# Approximate values from a learned model

ML-r2SCAN with HSE06's shift run on non-crystalline Te0.63Ba0.37Ox (remark: a learned potential made the glass; this method failed a lab check) finished: estimated E_Tauc = 3.81 eV
ML-r2SCAN with HSE06's shift run on amorphous Fe80Ti11Al9 oxide (remark: a learned potential made the glass; this method failed a lab check) finished: estimated E_Tauc = 3.90 eV
ML-r2SCAN with HSE06's shift run on amorphous Bi76Al19Ge5 oxide (remark: a learned potential made the glass; this method failed a lab check) finished: estimated E_Tauc = 3.25 eV
ML-r2SCAN with HSE06's shift run on non-crystalline titanium zirconium oxide (Zr/(Ti+Zr) = 0.13) (remark: a learned potential made the glass; this method failed a lab check) finished: estimated E_Tauc = 4.03 eV
ML-r2SCAN with HSE06's shift run on non-crystalline Ta0.43Nb0.37Ge0.2Ox (remark: a learned potential made the glass; this method failed a lab check) finished: estimated E_Tauc = 4.42 eV
ML-r2SCAN with HSE06's shift run on non-crystalline Si-Al-O-N (cation ratio Si:Al = 76:24, N/(N+O) = 0.68) (remark: a learned potential made the glass; this method failed a lab check) finished: estimated E_Tauc = 4.91 eV
ML-r2SCAN with HSE06's shift run on amorphous Ta58La36Si6 oxide (remark: a learned potential made the glass; this method failed a lab check) finished: estimated E_Tauc = 5.00 eV
ML-r2SCAN with HSE06's shift run on non-crystalline Ge–Sb–Te–Se (10 at.% Ge, 33 at.% Sb, 8 at.% Te and 49 at.% Se) (remark: a learned potential made the glass; this method failed a lab check) finished: estimated E_Tauc = 1.17 eV
ML-r2SCAN with HSE06's shift run on amorphous Te78Mg14Si8 oxide (remark: a learned potential made the glass; this method failed a lab check) finished: estimated E_Tauc = 3.68 eV
ML-r2SCAN with HSE06's shift run on non-crystalline Si0.46B0.44P0.1Ox (remark: a learned potential made the glass; this method failed a lab check) finished: estimated E_Tauc = 8.03 eV
ML-r2SCAN with HSE06's shift run on non-crystalline Si0.39Zr0.32La0.29Ox (remark: a learned potential made the glass; this method failed a lab check) finished: estimated E_Tauc = 5.66 eV
ML-r2SCAN with HSE06's shift run on non-crystalline Y–Sn–Si–S (42 at.% Y, 8 at.% Sn, 16 at.% Si and 34 at.% S) (remark: a learned potential made the glass; this method failed a lab check) finished: estimated E_Tauc = 2.11 eV
ML-r2SCAN with HSE06's shift run on non-crystalline Ge–Sb–Te (53 at.% Ge, 13 at.% Sb and 34 at.% Te) (remark: a learned potential made the glass; this method failed a lab check) finished: estimated E_Tauc = 0.32 eV
ML-r2SCAN with HSE06's shift run on non-crystalline Ta-La-O-N (cation ratio Ta:La = 71:29, N/(N+O) = 0.36) (remark: a learned potential made the glass; this method failed a lab check) finished: estimated E_Tauc = 3.49 eV
ML-r2SCAN with HSE06's shift run on non-crystalline HfSiOx (Hf:Si = 74:26) (remark: a learned potential made the glass; this method failed a lab check) finished: estimated E_Tauc = 5.71 eV
ML-r2SCAN with HSE06's shift run on non-crystalline Nb-Zr-O-N (cation ratio Nb:Zr = 85:15, N/(N+O) = 0.41) (remark: a learned potential made the glass; this method failed a lab check) finished: estimated E_Tauc = 2.97 eV
ML-r2SCAN with HSE06's shift run on amorphous Hf58Co42 oxide (remark: a learned potential made the glass; this method failed a lab check) finished: estimated E_Tauc = 4.16 eV
ML-r2SCAN with HSE06's shift run on non-crystalline Al–Se (27 at.% Al and 73 at.% Se) (remark: a learned potential made the glass; this method failed a lab check) finished: estimated E_Tauc = 1.79 eV
ML-r2SCAN with HSE06's shift run on non-crystalline In–Ge–Se (25 at.% In, 41 at.% Ge and 34 at.% Se) (remark: a learned potential made the glass; this method failed a lab check) finished: estimated E_Tauc = 0.39 eV
ML-r2SCAN with HSE06's shift run on non-crystalline Ge–Si–Te–Se (11 at.% Ge, 7 at.% Si, 6 at.% Te and 76 at.% Se) (remark: a learned potential made the glass; this method failed a lab check) finished: estimated E_Tauc = 1.52 eV
ML-r2SCAN with HSE06's shift run on non-crystalline Al-Zr-Si-O-N (cation ratio Al:Zr:Si = 57:23:20, N/(N+O) = 0.46) (remark: a learned potential made the glass; this method failed a lab check) finished: estimated E_Tauc = 3.85 eV
ML-r2SCAN with HSE06's shift run on amorphous Zr41Ti25Hf23Si11 oxide (remark: a learned potential made the glass; this method failed a lab check) finished: estimated E_Tauc = 4.42 eV
ML-r2SCAN with HSE06's shift run on amorphous Hf82P18 oxide (remark: a learned potential made the glass; this method failed a lab check) finished: estimated E_Tauc = 5.67 eV
ML-r2SCAN with HSE06's shift run on non-crystalline Si-Ca-O-N (cation ratio Si:Ca = 83:17, N/(N+O) = 0.9) (remark: a learned potential made the glass; this method failed a lab check) finished: estimated E_Tauc = 4.54 eV
ML-r2SCAN with HSE06's shift run on non-crystalline Al0.48Si0.44P0.08Ox (remark: a learned potential made the glass; this method failed a lab check) finished: estimated E_Tauc = 6.49 eV
ML-r2SCAN with HSE06's shift run on non-crystalline Al–As–Se (22 at.% Al, 32 at.% As and 46 at.% Se) (remark: a learned potential made the glass; this method failed a lab check) finished: estimated E_Tauc = 1.74 eV
ML-r2SCAN with HSE06's shift run on non-crystalline ZrWOx (Zr:W = 85:15) (remark: a learned potential made the glass; this method failed a lab check) finished: estimated E_Tauc = 4.28 eV
ML-r2SCAN with HSE06's shift run on non-crystalline Sn–Ge–Se (5 at.% Sn, 39 at.% Ge and 56 at.% Se) (remark: a learned potential made the glass; this method failed a lab check) finished: estimated E_Tauc = 1.13 eV
ML-r2SCAN with HSE06's shift run on non-crystalline In–Sb–Te–Se (23 at.% In, 35 at.% Sb, 31 at.% Te and 11 at.% Se) (remark: a learned potential made the glass; this method failed a lab check) finished: estimated E_Tauc = 0.41 eV
ML-r2SCAN with HSE06's shift run on non-crystalline Si–As–Se (15 at.% Si, 5 at.% As and 80 at.% Se) (remark: a learned potential made the glass; this method failed a lab check) finished: estimated E_Tauc = 1.70 eV
ML-r2SCAN with HSE06's shift run on non-crystalline Zr0.61Hf0.19Ti0.16Al0.04Ox (remark: a learned potential made the glass; this method failed a lab check) finished: estimated E_Tauc = 4.45 eV
ML-r2SCAN with HSE06's shift run on non-crystalline In–Ge–Si–Te (14 at.% In, 43 at.% Ge, 8 at.% Si and 35 at.% Te) (remark: a learned potential made the glass; this method failed a lab check) finished: estimated E_Tauc = 0.35 eV